lithium chloride (100)/CuBS$_{2}$(103) interface by ML-r²SCAN+rVV10 with HSE06 band edges → valence band step from the substrate to the film -2.50 eV